ScAg/AlGaN₂(101̄0) interface; ML-r2SCAN meta-GGA; γ_int -1.54 J/m²
ScInTeO₆ (No. 163); ML-r2SCAN meta-GGA (remark: without LO-TO splitting); top zone-centre optical mode 735 cm⁻¹
I-42d CuBSe2(101) on P-4m2 AlGaAs2(100) [zincblende (110)]; ML-r2SCAN+rVV10 with HSE06 band edges; Ev(film) - Ev(substrate) 0.16 eV
Hf₃Ta₂Sr₆ (No. 59), (0 0 1) face; ML-r2SCAN meta-GGA; surface energy 0.33 J/m²
LaTi₁₀Cu₄Tc₈Ge (No. 8); ML-r2SCAN meta-GGA; unscreened plasma frequency 2.45 eV
NbSe₂/1L-WSSe (Se side down); ML-r2SCAN+rVV10; rigid work of separation 0.32 J/m²
Pr₃RhSe₄ (No. 160), (112̄0) face; ML-r2SCAN+rVV10 (remark: 4f levels left out); ionisation energy 3.85 eV
Ba6P2NS (P21/c), (112) surface; ML-r2SCAN+rVV10; surface energy 0.47 J/m²
a-HfO₂ covered by crystalline TaZrC₂, with 2 interfacial O atoms per nm²; ML-r2SCAN meta-GGA (remark: a learned potential made the glass); unrelaxed work of adhesion 3.60 J/m²
Al₀.₁₄Te₀.₈₆ glass; ML-r2SCAN with HSE06's shift (remark: a learned potential made the glass; this method failed a lab check); predicted optical band gap Eg from the Tauc plot 0.63 eV
PbMg7Sr8O16 (C2/m); ML-r2SCANh; high-frequency dielectric constant 3.60
Mo₂N/Ge(110) interface; ML-r2SCAN with HSE06 band edges (remark: this method failed a lab check); Ec − EF at the interface 0.60 eV
C₁₂H₇Cl₃ (No. 9); ML-r2SCAN and r2SCAN+rVV10; ε(0) 3.79
junction between InₓGa₁₋ₓP (x = 0.9375) and InₓAl₁₋ₓAs (x = 0.75) (substrate: GaSb(001)); ML-HSE06 + SOC (remark: this method failed a lab check); Ev(first layer) - Ev(second layer) -0.15 eV
BiGa₂Te₃ (No. 71); ML-r2SCAN+rVV10; predicted band gap Eg 0.00 eV
CoAuB₂ (No. 38), (1 0 0) face; ML-r2SCAN meta-GGA; E_vac − EF 4.89 eV
Sn₀.₇₉Ga₀.₁₂Ca₀.₀₉O₁.₈₅ glass; ML-r2SCAN+rVV10 (remark: a learned potential made the glass); E 123 GPa
Rh(111) deposited on B-terminated CuAl2-type Mo₂B(001); ML-r2SCAN+rVV10 (remark: this method failed a lab check); work of interfacial separation per unit area 5.03 J/m²
Ti₂Se₃ (No. 167), neutral V(Ti), Ti-rich; ML-r2SCAN+rVV10; energy of formation 2.35 eV
4H-CdBr₂(0001) [4H polytype]/rock-salt NdTe(100) interface; ML-r2SCAN+rVV10 (remark: this method failed a lab check); interface separation energy 0.44 J/m²
amorphous SiO2/HfO2 with an oxide layer of 75% Ac and 25% Nb; ML-r2SCAN meta-GGA (remark: a learned potential made the glass; this method failed a lab check; the HfO2 is largely crystalline); Vth change -0.502 V
Zn2AlO2N (Cc); ML-r2SCAN meta-GGA; enthalpy of formation -1.70 eV atom⁻¹
a-Hf₀.₆Sc₀.₄O₁.₈ gate dielectric on 4H-SiC; ML-r2SCAN with hybrid band edges (remark: a learned potential made the glass; this method failed a lab check); electron barrier height 0.77 eV
cubic PbSe(100)/tetragonal Pb₂ZrTiO₆(110) [perovskite (100)] heterojunction; ML-r2SCAN+rVV10 with HSE06 band edges; Ev(film) - Ev(substrate) 1.95 eV